Task: estimate the ML-DFT-r2SCAN result for Ac6GaS5 in C2/m, monoclinic.
Answer: bulk resistivity × electron mean free path 25.6 ×10⁻¹⁶ Ω m²